Crystal  Space group  Case  Theory  Remark  Result
Y2Bi3TeSe4  No. 160  -  ML-DFT (r2SCAN)  -  bulk elastic modulus 28.2 GPa
ZnSe/CdMgSe (62.5% Cd) heterojunction, pseudomorphic on Ge(110)  -  -  ML-HSE06 with spin–orbit coupling  this method failed a lab check  valence band offset of the first layer with respect to the second layer -0.01 eV
hexagonal MgTe(10-10)/tetragonal BaS3(001) stack  -  -  ML-r²SCAN+rVV10 with HSE06 band edges  -  valence band offset of the film with respect to the substrate 0.60 eV
Zr4FeSi3SnGe2  No. 62  -  ML-DFT (r2SCAN)  -  bulk elastic modulus 129 GPa
Y2CrO5  Pnma  -  ML-r²SCAN+U  -  effective mass of electrons 8.4 m_0
NiAl2O4 (nickel aluminate)  No. 8  -  ML-r²SCAN+U  -  effective mass of electrons 11.6 m_0
CdGeP2  I-42d  -  ML-r²SCAN+rVV10  -  isotopically pure average lattice thermal conductivity at 300 K (r2SCAN, BTE) 14.7 W/m-K
Ag2Mg12NdAlO16  No. 166  -  ML-DFT (r2SCAN)  4f levels left out  predicted band gap Eg 2.38 eV
BaTiS3 (barium titanium sulfide)  No. 62  temperature: 300  ML-DFT (r2SCAN)  -  isotopically pure average lattice thermal conductivity at 300 K (r2SCAN, BTE) 1.44 W/m-K
tetragonal Mo2B(001) on rock-salt LiF(100)  -  -  ML-r²SCAN+rVV10  this method failed a lab check  work of separation 0.45 J/m2
La4Nb3VO16  No. 81  -  ML-DFT (r2SCAN)  -  ion-clamped dielectric constant (r²SCAN) 4.42
KNa2HF2  P1  -  ML-DFT (r2SCAN)  -  ion-clamped dielectric constant (r²SCAN) 2.08